Surrogate-model predictions (not calculations):

Task: estimate the ML-DFT (r2SCAN) result for magnesium nickel cobalt sulfide (Mg2NiCoS) (space group P4/mmm).
Answer: maximum plasma energy ħω_p 3.1 eV